{"formula": "PSe3V3", "sg": "P-3", "xc": "ML-r2SCAN", "R at λ = 550 nm [%]": 38}
{"formula": "AgGa2KZn", "sg": "I-4m2", "xc": "ML-r2SCAN", "R at λ = 550 nm [%]": 61}
{"formula": "SrLa14In", "sg": "P4/mmm", "xc": "ML-r2SCAN", "R at λ = 550 nm [%]": 71}
{"formula": "Ag24Bi15Ga4Mg5", "sg": "Immm", "xc": "ML-r2SCAN", "R at λ = 550 nm [%]": 64}
{"formula": "GaY3Zn2", "sg": "P4/mmm", "xc": "ML-r2SCAN", "R at λ = 550 nm [%]": 53}
{"formula": "AcGeOZn", "sg": "P4/nmm", "xc": "ML-r2SCAN", "R at λ = 550 nm [%]": 29}
{"formula": "PmPt5", "sg": "P-62m", "xc": "ML-r2SCAN", "R at λ = 550 nm [%]": 62}
{"formula": "AlHoIn", "sg": "Pnma", "xc": "ML-r2SCAN", "R at λ = 550 nm [%]": 54}
{"formula": "Ag2Sn3Zr", "sg": "P6/mmm", "xc": "ML-r2SCAN", "R at λ = 550 nm [%]": 62}
{"formula": "GaGe3Sc2", "sg": "Pmm2", "xc": "ML-r2SCAN", "R at λ = 550 nm [%]": 57}
{"formula": "Fe4In9Si6Tb", "sg": "P42/nmc", "xc": "ML-r2SCAN", "R at λ = 550 nm [%]": 57}
{"formula": "Ga6Pd5Ag", "sg": "Immm", "xc": "ML-r2SCAN", "R at λ = 550 nm [%]": 61}